Surrogate-model predictions

Crystal; Theory; Remark; Interfacial work of separation [J/m²]
Ag5SbS4(010) (Cmc2_1)/antimony telluride (0001) (R-3m); estimated r2SCAN+rVV10; -; 0.28
Ti2InN(0001) (P6_3/mmc)/molybdenum(110) (Im-3m); estimated r2SCAN+rVV10; -; 5.09
scandium(0001)/hafnium disilicide (111) (C49 type) stack; estimated r2SCAN+rVV10; this method has passed no lab check, and failed one on pairs that react; 3.57
cobalt(0001) (P6_3/mmc)/strontium zinc oxide (001) (Pnma); estimated r2SCAN+rVV10; this method failed a lab check: work of separation; 1.72
rhenium(0001)/rhodium silicide (110) (FeSi type) stack; estimated r2SCAN+rVV10; this method has passed no lab check, and failed one on pairs that react; 3.81
SrPd2(111) (Fd-3m)/Mn2Au(110) (I4/mmm); estimated r2SCAN+rVV10; -; 1.88
aluminum diboride (10-11) (P6/mmm)/rhodium(III) oxide (001) (Pbcn); estimated r2SCAN+rVV10; this method failed a lab check: work of separation; 3.64
palladium monotelluride (0001) (P6_3/mmc)/BaAgSb(0001) (P6_3/mmc); estimated r2SCAN+rVV10; this method failed a lab check: work of separation; 1.07
NaInSe2(01-12) (R-3m)/cadmium sulfide (11-20) (P6_3mc); estimated r2SCAN+rVV10; -; 0.44
barium bromide (001) (Pnma)/thulium oxysulfide (0001) (P-3m1); estimated r2SCAN+rVV10; -; 0.43
titanium(10-10) (P6_3/mmc)/Mo3B2(110) (P4/mbm); estimated r2SCAN+rVV10; -; 5.89
rubidium selenide (111) (Fm-3m)/tristrontium silicate (110) (P4/ncc); estimated r2SCAN+rVV10; -; 0.77
Cu3Au(111) on Ta2O5(111) (B-type pentoxide structure); estimated r2SCAN+rVV10; this method failed a lab check: a work of adhesion's change between two substrates; 0.85
trimolybdenum silicide (110) (Pm-3n)/pentatungsten trisilicide (110) (I4/mcm); estimated r2SCAN+rVV10; -; 5.35
AuSn(10-10) (P6_3/mmc)/NbBO4(110) (I4_1/amd); estimated r2SCAN+rVV10; this method failed a lab check: work of separation; 0.44
calcium(001)/magnesium silicon nitride (100) (β-NaFeO2 type) stack; estimated r2SCAN+rVV10; this method failed its lab check; 1.77